{"compound": "Al2O3(11−20) (corundum type) covered by Pt3Sn(111)", "method": "ML-r²SCAN+rVV10 with HSE06 band edges", "electron barrier height [eV]": 3.69}
{"compound": "AgMg(110) on MgF2(100) (rutile structure)", "method": "ML-r²SCAN+rVV10 with HSE06 band edges", "electron barrier height [eV]": 1.92}
{"compound": "K2NiF4-type Sr2TiO4(001) covered by Re(0001)", "method": "ML-r²SCAN+rVV10 with HSE06 band edges", "electron barrier height [eV]": 0.31}
{"compound": "bismite-type Bi2O3(−101) covered by TiN(001)", "method": "ML-r²SCAN+rVV10 with HSE06 band edges", "electron barrier height [eV]": 0.72}
{"compound": "Re(0001) on BeO(10−10) (wurtzite structure)", "method": "ML-r²SCAN+rVV10 with HSE06 band edges", "electron barrier height [eV]": 5.35}
{"compound": "antifluorite-type Na2O(111) covered by Pt3Sn(111)", "method": "ML-r²SCAN+rVV10 with HSE06 band edges", "electron barrier height [eV]": 2.28}
{"compound": "Ga(010) on HfO2(101) (tetragonal zirconia structure)", "method": "ML-r²SCAN+rVV10 with HSE06 band edges", "electron barrier height [eV]": 2.23}
{"compound": "orthorhombic perovskite-type LaInO3(100) covered by In(101)", "method": "ML-r²SCAN+rVV10 with HSE06 band edges", "electron barrier height [eV]": 1.23}
{"compound": "GeO2(110) (rutile type) covered by CuZn(110)", "method": "ML-r²SCAN+rVV10 with HSE06 band edges", "electron barrier height [eV]": 0.63}
{"compound": "orthorhombic perovskite-type CaTiO3(001) covered by Co(0001)", "method": "ML-r²SCAN+rVV10 with HSE06 band edges", "electron barrier height [eV]": 0.19}
{"compound": "Si3N4(10−10) (β-silicon nitride type) covered by Ir(111)", "method": "ML-r²SCAN+rVV10 with HSE06 band edges", "electron barrier height [eV]": 3.98}
{"compound": "cuprite-type Cu2O(111) covered by CuZn(110)", "method": "ML-r²SCAN+rVV10 with HSE06 band edges", "electron barrier height [eV]": 1.04}
{"compound": "Cr(110) on KCl(001) (rock salt structure)", "method": "ML-r²SCAN+rVV10 with HSE06 band edges", "electron barrier height [eV]": 1.82}
{"compound": "X2 oxyorthosilicate-type Y2SiO5(001) covered by Cu(001)", "method": "ML-r²SCAN+rVV10 with HSE06 band edges", "electron barrier height [eV]": 3.19}
{"compound": "olivine-type BeAl2O4(100) covered by Y(0001)", "method": "ML-r²SCAN+rVV10 with HSE06 band edges", "electron barrier height [eV]": 3.72}
{"compound": "Rh(111) on YTaO4(−111) (M′-fergusonite structure)", "method": "ML-r²SCAN+rVV10 with HSE06 band edges", "electron barrier height [eV]": 2.27}
{"compound": "shcherbinaite-type V2O5(001) covered by Nb(110)", "method": "ML-r²SCAN+rVV10 with HSE06 band edges", "electron barrier height [eV]": 0.35}
{"compound": "scheelite-type CaMoO4(112) covered by Ni(001)", "method": "ML-r²SCAN+rVV10 with HSE06 band edges", "electron barrier height [eV]": 0.74}
{"compound": "Cr(110) on Si-ended La2SiO5(010) (X1 oxyorthosilicate structure)", "method": "ML-r²SCAN+rVV10 with HSE06 band edges", "electron barrier height [eV]": 1.84}
{"compound": "rock salt-type SrO(110) covered by Al(001)", "method": "ML-r²SCAN+rVV10 with HSE06 band edges", "electron barrier height [eV]": 0.77}
{"compound": "Sr-ended orthorhombic perovskite-type SrSnO3(010) covered by Rh(001)", "method": "ML-r²SCAN+rVV10 with HSE06 band edges", "electron barrier height [eV]": 0.63}
{"compound": "Ce(001) on YF3(010) (β-YF3 structure)", "method": "ML-r²SCAN+rVV10 with HSE06 band edges", "electron barrier height [eV]": 2.53}
{"compound": "litharge-type SnO(001) covered by Cu(111)", "method": "ML-r²SCAN+rVV10 with HSE06 band edges", "electron barrier height [eV]": -0.34}
{"compound": "SiC(110) (zinc blende type) covered by Ir(001)", "method": "ML-r²SCAN+rVV10 with HSE06 band edges", "electron barrier height [eV]": 0.91}
{"compound": "rutile-type MgF2(110) covered by Co(0001)", "method": "ML-r²SCAN+rVV10 with HSE06 band edges", "electron barrier height [eV]": 3.05}
{"compound": "V(110) on SnO2(110) (rutile structure)", "method": "ML-r²SCAN+rVV10 with HSE06 band edges", "electron barrier height [eV]": -0.49}
{"compound": "scheelite-type HfGeO4(001) covered by Ba(110)", "method": "ML-r²SCAN+rVV10 with HSE06 band edges", "electron barrier height [eV]": 1.33}
{"compound": "wolframite-type MgWO4(−111) covered by TiN(001)", "method": "ML-r²SCAN+rVV10 with HSE06 band edges", "electron barrier height [eV]": 0.43}
{"compound": "Pt(111) on MgSiN2(100) (β-NaFeO2 structure)", "method": "ML-r²SCAN+rVV10 with HSE06 band edges", "electron barrier height [eV]": 3.65}
{"compound": "fluorite-type SrF2(110) covered by Rh(111)", "method": "ML-r²SCAN+rVV10 with HSE06 band edges", "electron barrier height [eV]": 4.37}
{"compound": "Zr-ended orthorhombic perovskite-type CaZrO3(010) covered by Hf(0001)", "method": "ML-r²SCAN+rVV10 with HSE06 band edges", "electron barrier height [eV]": 1.33}
{"compound": "rock salt-type KBr(001) covered by Ga(010)", "method": "ML-r²SCAN+rVV10 with HSE06 band edges", "electron barrier height [eV]": 3.09}